Compound; Space group; Theory; Result
C₂H₈OCl; #11; ML-r2SCAN+rVV10; electron effective mass 0.9 electron masses
Fe₂ThB₂; #8; ML-r²SCAN; plasma frequency 1.9 eV